Calculated results with some random noise added

approximate r2SCAN run on SiC in F-43m, V_Si-mediated B_Si diffusion, 3C, q = 0, unpaired electrons: 1 finished: migration energy (E_m) for three-dimensional transport = 6.71 eV
approximate HSE06 run on In2O3 in Ia-3, V_O-mediated N_O diffusion, bixbyite, q = +1 finished: migration energy (E_m) for three-dimensional transport = 1.71 eV
approximate HSE06 run on α-Al2O3 in R-3c, chlorine–silicon defect pair (Cl_O–Si_Al) finished: trap depth E_c − E_t (0/1-) = 1.03 eV
approximate r2SCAN run on ZnO in P6_3mc, zirconium interstitial migration, wurtzite, q = +4 (remark: In r2SCAN another form that isn't compact lies up to 0.4 eV below the one that the barrier counts from) finished: E_mig within the (0 0 1) plane = 1.23 eV
approximate HSE06 run on ZrHfO4 in Pc, hafnium-site tungsten (W_Hf), alloy in an ordered configuration finished: trap level E_t − E_v (0/1-) = 4.61 eV
approximate HSE06 run on ferroelectric orthorhombic HfO2, scandium–silicon defect pair (Sc_Hf–Si_Hf) (remark: the host may rearrange around Sc_Hf–Si_Hf(+1)) finished: trap level E_t − E_v (1+/0) = 0.58 eV
approximate HSE06 run on wurtzite GaN, aluminum–zinc defect pair (Al_Ga–Zn_Ga) finished: binding energy E_b for neutral pair from neutral constituents (isolated defects minus complex) = 0.04 eV
approximate r2SCAN run on NiSi2 in Fm-3m, V_Ni-mediated Ag_Ni diffusion, fluorite-type (remark: In r2SCAN the search met a form with two or more host atoms on other elements' sites, 3.2 eV under the path's top) finished: migration energy (E_m) for three-dimensional transport = 4.43 eV
approximate HSE06 run on sinoite (Si2N2O), fluorine–vacancy defect pair (F_O–V_N) (remark: F_O–v_N(0) can rearrange into a lower defect; F_O–v_N can rearrange into a lower defect) finished: trap level E_t − E_v (0/1-) = 4.57 eV
approximate HSE06 run on beta-Ga2O3 in C2/m, S on O's site next to Ti on Ga's site (remark: S_O–Ti_Ga(+5) may not be converged; S_O(+4) may not be converged; the host may rearrange around S_O(+4)) finished: binding energy E_b for (S_O-Ti_Ga)[5+] formed from S_O[4+] + Ti_Ga[1+] (isolated defects minus complex) = -1.17 eV
approximate HSE06 run on beta-Si3N4 in P6_3/m, nitrogen-site oxygen (O_N) (remark: the host may rearrange around O_N(-1); the host may rearrange around O_N(-3); some electrons of O_N(-3) may be the host's own) finished: trap depth E_c − E_t (1-/3-) = 0.46 eV
approximate HSE06 run on rutile (TiO2), titanium-site aluminum (Al_Ti) (remark: sensitive to the host's soft mode) finished: trap level E_t − E_v (0/1-) = -0.17 eV
approximate r2SCAN run on TiC in Fm-3m, V_Ti-mediated Ga_Ti diffusion, rock-salt (remark: The search reached its limit of time before it had tried every likely hop, so a lower path is likelier than usual; In r2SCAN the search met a form with two or more host atoms on other elements' sites, 3.9 eV under the path's top; The C atoms round a vacancy of Ti can bond to each other in many ways, of which a search meets only some) finished: migration energy (E_m) for three-dimensional transport = 6.82 eV
approximate r2SCAN run on TiSi2 in Fddd, oxygen interstitial migration, C54 finished: migration energy along [1 0 0] = 0.38 eV
approximate HSE06 run on zircon-type HfSiO4, nitrogen–phosphorus defect pair (N_O–P_Si) finished: binding energy E_b for neutral pair from neutral constituents (isolated defects minus complex) = 5.31 eV
approximate HSE06 run on diamond-cubic Ge, phosphorus–phosphorus defect pair (P_Ge–P_Ge) finished: binding energy E_b for (P_Ge-P_Ge)[1+] formed from P_Ge[1+] + P_Ge[1+] + e⁻ (isolated defects minus complex) = -0.19 eV
approximate HSE06 run on MgO in Fm-3m, boron–vacancy defect pair (B_Mg–V_Mg) finished: trap level E_t − E_v (0/1-) = 0.67 eV
approximate HSE06 run on diamond cubic Si, sulfur–chlorine defect pair (S_Si–Cl_i) finished: binding energy E_b for (S_Si-Cl_i)[0] formed from S_Si[0] + Cl_i[0] (isolated defects minus complex) = 2.3 eV
approximate HSE06 run on wurtzite AlN in P63mc, interstitial N next to interstitial N (remark: the host may rearrange around N_i–N_i(-4); N_i–N_i(-4) may not be converged) finished: binding energy E_b for (N_i-N_i)[4-] formed from N_i[3-] + N_i[1-] (isolated defects minus complex) = -0.32 eV
approximate HSE06 run on monoclinic ZrO2 in P2_1/c, calcium–hydrogen defect pair (Ca_Zr–H_i) finished: trap level E_t − E_v (1-/3-) = 4.24 eV
approximate HSE06 run on GaInAs2 in P-4m2, zirconium interstitial migration, ordered zinc-blende, q = +2 finished: E_mig within the (0 0 1) plane = 0.92 eV
approximate HSE06 run on zinc-blende CdTe in F-43m, Ga on Cd's site next to Ga on Cd's site finished: binding energy E_b for (Ga_Cd-Ga_Cd)[0] formed from Ga_Cd[1+] + Ga_Cd[1+] + 2 e⁻ (isolated defects minus complex) = -0.1 eV
approximate HSE06 run on C-type Sc2O3, nitrogen–vacancy defect pair (N_O–V_Sc) finished: trap level E_t − E_v (0/3-) = 3.02 eV
approximate HSE06 run on alpha-quartz SiO2 in P3_221, boron–boron defect pair (B_Si–B_Si) (remark: the host may rearrange around B_Si–B_Si(0)) finished: binding energy E_b for neutral pair from neutral constituents (isolated defects minus complex) = 2.37 eV
approximate HSE06 run on zinc blende AlAs, carbon–vacancy defect pair (C_As–V_Al) (remark: C_As–v_Al(0) can rearrange into a lower defect; C_As–v_Al can rearrange into a lower defect; v_Al(+1) can rearrange into a lower defect; v_Al can rearrange into a lower defect) finished: binding energy E_b for p-type limit, E_F = E_v (isolated defects minus complex) = 0.28 eV
approximate r2SCAN run on Ni in Fm-3m, V_Ni-mediated Al_Ni diffusion, fcc finished: migration energy (E_m) for three-dimensional transport = 1.4 eV
approximate HSE06 run on Cu2O in Pn-3m, cobalt interstitial migration, cuprite, q = +1, unpaired electrons: 2 (remark: The search reached its limit of time before it had tried every likely hop, so a lower path is likelier than usual) finished: migration energy (E_m) for three-dimensional transport = 0.74 eV
approximate HSE06 run on 2H-MoS2 in P63/mmc, Re on Mo's site next to a vacancy of Mo (remark: Re_Mo–v_Mo(-3) may not be converged; at or just beyond a band edge in HSE06) finished: trap level E_t − E_v (2-/3-) = 1.43 eV
approximate r2SCAN run on Y2O3 in Ia-3, V_Y-mediated La_Y diffusion, bixbyite, q = -3 finished: migration energy (E_m) for three-dimensional transport = 2.47 eV
approximate r2SCAN run on Ag in Fm-3m, V_Ag-mediated Ru_Ag diffusion, fcc finished: migration energy (E_m) for three-dimensional transport = 1.46 eV
approximate r2SCAN run on SnO in P4/nmm, germanium interstitial migration, tetragonal, q = +2 finished: E_mig within the (0 0 1) plane = 0.83 eV